Within ML-r2SCAN meta-GGA, glassy 58La2O3-33Nb2O5-9Ta2O5 (mol%) (remark: a learned potential made the glass) is found to have a DC dielectric constant of 23.0.
glassy 67SiO2-18TeO2-15CaO (mol%) was studied in ML-r2SCAN meta-GGA (remark: a learned potential made the glass), where its DC dielectric constant equals 6.79.
Within ML-r2SCAN meta-GGA, glassy 71.4La2O3-21.4SiO2-7.1Na2O (mol%) (remark: a learned potential made the glass) is found to have a DC dielectric constant of 23.0.
glassy Si54C46 (2.670 g/cc) was studied in ML-r2SCAN meta-GGA (remark: a learned potential made the glass), where its DC dielectric constant equals 14.1.
glassy 81.7GeO2-18.3B2O3 (mol%) was studied in ML-r2SCAN meta-GGA (remark: a learned potential made the glass), where its DC dielectric constant equals 5.01.
Within ML-r2SCAN meta-GGA, glassy Hf0.46Lu0.35Al0.19O0.692N0.692 (remark: a learned potential made the glass) is found to have a DC dielectric constant of 19.4.
Within ML-r2SCAN meta-GGA, glassy 52.4SiO2-40.6GeO2-5.3Ta2O5-1.6La2O3 (mol%) (remark: a learned potential made the glass) is found to have a DC dielectric constant of 5.75.
Within ML-r2SCAN meta-GGA, amorphous Ge49Se11Te40 (remark: a learned potential made the glass) is found to have a DC dielectric constant of 30.1.
glassy 37.9La2O3-49.7TiO2-12.4PbO (mol%) was studied in ML-r2SCAN meta-GGA (remark: a learned potential made the glass), where its DC dielectric constant equals 24.2.
amorphous Al46Sr24Co24N6 oxide was studied in ML-r2SCAN meta-GGA (remark: a learned potential made the glass), where its DC dielectric constant equals 10.2.
glassy 49SiO2-25TeO2-26CaO (mol%) was studied in ML-r2SCAN meta-GGA (remark: a learned potential made the glass), where its DC dielectric constant equals 9.0.
glassy Al0.68W0.19Hf0.13O0.944N0.604 was studied in ML-r2SCAN meta-GGA (remark: a learned potential made the glass), where its DC dielectric constant equals 12.6.